Estimated by a model fitted to DFT

At the surrogate HSE06 hybrid DFT level, Br on O's site next to interstitial K in monoclinic HfO2 (space group P21/c) (remark: shallow levels aren't counted) shows a (2+/0) thermodynamic transition level below the conduction band edge of 0.73 eV. According to ML-predicted HSE06 hybrid DFT, As on O's site next to La on In's site in bixbyite In2O3 (space group Ia-3) (remark: shallow levels aren't counted) has a (0/-) thermodynamic transition level below the conduction band edge of 0.43 eV. At the ML-predicted HSE06 hybrid DFT level, the Ni-Zn pair (Ni$_\text{i}$–Zn$_\text{Ga}$) in β-Ga$_{2}$O$_{3}$ (space group C2/m, monoclinic) (remark: shallow levels aren't counted) shows a (2+/+) thermodynamic transition level below the conduction band edge of 3.96 eV. According to ML-HSE06 hybrid DFT, the N-Ga pair (N$_\text{i}$–Ga$_\text{i}$) in alpha-GaN (remark: shallow levels aren't counted) has a (3+/2+) thermodynamic transition level below the conduction band edge of 2.86 eV.